Estimates from a network trained on simulations for materials that may not exist (not simulated directly).

We ran ML-r2SCAN on SbSc on top of ZrO2 (remark: a learned potential made the glass; this method failed a lab check) and found that its effective metal work function is 3.63 eV.
When Fe (110) [Im-3m]/CdS (0001)A [P63mc], fit 3 is calculated with ML-r²SCAN+rVV10 with HSE06 band edges (remark: this method failed a lab check), the ΦBn is 0.38 eV.